cubic ScPd3(100) deposited on tetragonal barium titanate (110); ML-r²SCAN+rVV10 (remark: this method failed a lab check); work of separation W_sep: 1.86 J/m2
cubic titanium nitride (100) deposited on orthorhombic tantalum(V) nitride (110); ML-r²SCAN+rVV10 (remark: this method failed a lab check); work of separation W_sep: 1.53 J/m2
cubic aluminum arsenide (110) deposited on L12 NbIr3(111); ML-r²SCAN+rVV10 (remark: this method failed a lab check); work of separation W_sep: 2.99 J/m2
P-4m2 Si3Ge(112) [diamond structure (110)] on P4mm PbTiO3(100); ML-r²SCAN+rVV10 (remark: this method failed a lab check); work of separation W_sep: 1.37 J/m2
P63/mmc MoS2(0001) on Pnma YF3(010); ML-r²SCAN+rVV10 (remark: this method failed a lab check); work of separation W_sep: 0.27 J/m2
Fddd TiGe2(010) on Pm-3m PrMg(100); ML-r²SCAN+rVV10 (remark: this method failed a lab check); work of separation W_sep: 2.52 J/m2
cubic BaMoO3(100) deposited on cubic strontium titanate (110); ML-r²SCAN+rVV10 (remark: this method failed a lab check); work of separation W_sep: 1.57 J/m2
orthorhombic ruthenium diphosphide (101) deposited on cubic cesium lead chloride (100); ML-r²SCAN+rVV10 (remark: this method failed a lab check); work of separation W_sep: 0.70 J/m2
Fm-3m GeTe(110) on Fm-3m CeO2(110); ML-r²SCAN+rVV10 (remark: this method failed a lab check); work of separation W_sep: 0.98 J/m2
tetragonal potassium tetrachloropalladate(II) (111) deposited on cubic strontium chloride (111), coincidence cell 3; ML-r²SCAN+rVV10 (remark: this method failed a lab check); work of separation W_sep: 0.34 J/m2
F-43m NbRuSb(100) on P63/mmc LiNbO2(0001); ML-r²SCAN+rVV10 (remark: this method failed a lab check); work of separation W_sep: 1.19 J/m2
fcc aluminum(100) deposited on fluorite-type praseodymium dihydride (111); ML-r²SCAN+rVV10 (remark: this method failed a lab check); work of separation W_sep: 1.58 J/m2
cubic zirconium dodecaboride (111) deposited on PtNiO2(0001) (R-3m); ML-r²SCAN+rVV10 (remark: this method failed a lab check); work of separation W_sep: 6.42 J/m2
orthorhombic molybdenum trioxide (100) deposited on tetragonal CoGa3(111); ML-r²SCAN+rVV10 (remark: this method failed a lab check); work of separation W_sep: 1.07 J/m2
R-3m Sb2Te3(0001) on Pnma BaSi2O5(100); ML-r²SCAN+rVV10 (remark: this method failed a lab check); work of separation W_sep: 0.22 J/m2
cubic lithium chloride (100) deposited on cubic YZn(110); ML-r²SCAN+rVV10 (remark: this method failed a lab check); work of separation W_sep: 0.62 J/m2